Properties predicted by machine learning for real and hypothetical materials (not first-principles results):

amorphous 83.5Al₂O₃-16.5TiO₂ (mol%) by ML-r2SCAN+rVV10 (remark: a learned potential made the glass) => formation energy E_f -3.23 eV/atom
Pt(111)/Cu₂ZnSiTe₄(001) interface by ML-r2SCAN+rVV10 with HSE06 band edges (remark: this method failed a lab check) => n-type Schottky barrier 0.51 eV
KMgSe₂ (Pbca, #61) by ML-r2SCAN+U => formation energy -1.26 eV/atom
Br₁₀CdPd₂SeTl₂ (P-1, #2) by ML-r2SCAN+rVV10 => predicted VBM–CBM gap 1.23 eV